Estimates for ideal, clean interfaces

film of rhombohedral GeTe(11-20) on GeSb2Te4(0001)
functional: ML-r2SCAN+rVV10
work of separation: 0.34 J/m²

Na(110)/RuB2(210) interface
functional: ML-r2SCAN+rVV10
remark: this method has passed no lab check, and failed one on pairs that react
work of separation: 1.76 J/m²

film of SrTl(110) on PdS2(001)
functional: ML-r2SCAN+rVV10
remark: this method failed a lab check: work of separation
work of separation: 1.01 J/m²

Cu(001) on MgSiN2(100) (β-NaFeO2 structure)
functional: ML-r2SCAN+rVV10
remark: this method failed its lab check
work of separation: 1.92 J/m²